These calculated values have been blurred a little, so none is exact.

If approximate r²SCAN is used for diffusion of the Co<sub>Rh</sub>-V<sub>Rh</sub> complex in fcc rhodium metal, the resulting diffusion activation energy is 3.54 eV.
For diffusion of the Ta<sub>Al</sub>-V<sub>Al</sub> complex in fcc aluminum, approximate r²SCAN gives the diffusion activation energy as 3.6 eV.
Applied to diffusion of the Ru<sub>Pt</sub>-V<sub>Pt</sub> complex in fcc platinum (remark: The final single points moved r2SCAN's barrier by -0.27 eV, so it depends on the k-points, or on which electronic state a run finds), approximate r²SCAN gives the diffusion activation energy as 2.57 eV.
Question: For Mo migration by the vacancy mechanism in Ni (Fm-3m, fcc, on Ni's site, paired with a vacancy of Ni), what is the diffusion activation energy in approximate r²SCAN? Answer: about 2.8 eV.
The diffusion activation energy that approximate r²SCAN assigns to vanadium migration by the vacancy mechanism in Pt (Fm-3m, fcc, on Pt's site, paired with a vacancy of Pt) (remark: In r2SCAN the guest polarises the host, so that the supercell has 14 Bohr magnetons at the lowest form, and 4 at the saddle) is 1.95 eV.
Property: diffusion activation energy; system: diffusion of the Al<sub>Ti</sub>-V<sub>Ti</sub> complex in hcp titanium; approximate r²SCAN value: about 3.10 eV.
Modelling diffusion of the Pd<sub>W</sub>-V<sub>W</sub> complex in bcc tungsten with approximate r²SCAN, one finds that the diffusion activation energy is about 4.7 eV.
Turning to diffusion of the Pd<sub>Ti</sub>-V<sub>Ti</sub> complex in hcp titanium, the approximate r²SCAN diffusion activation energy amounts to about 3.33 eV.
The entry for Zn migration by the vacancy mechanism in Ni (Fm-3m, fcc, on Ni's site, paired with a vacancy of Ni) records the approximate r²SCAN diffusion activation energy as 2.9 eV.
Within approximate r²SCAN, the diffusion activation energy for diffusion of the Nb<sub>Ti</sub>-V<sub>Ti</sub> complex in hcp titanium comes to 2.77 eV.
The short answer is that the approximate r²SCAN diffusion activation energy for diffusion of the Ti<sub>Ag</sub>-V<sub>Ag</sub> complex in fcc elemental silver is about 1.92 eV.
The approximate r²SCAN result for the diffusion activation energy of diffusion of the W<sub>Ti</sub>-V<sub>Ti</sub> complex in hcp titanium is 3.1 eV.
The diffusion activation energy obtained with approximate r²SCAN for diffusion of the Cr<sub>Ta</sub>-V<sub>Ta</sub> complex in bcc tantalum metal is about 4.1 eV.
For diffusion of the In<sub>Ni</sub>-V<sub>Ni</sub> complex in fcc nickel, the diffusion activation energy expected from approximate r²SCAN is about 2.27 eV.
In the case of diffusion of the W<sub>Cu</sub>-V<sub>Cu</sub> complex in fcc copper, the diffusion activation energy from approximate r²SCAN is 2.2 eV.
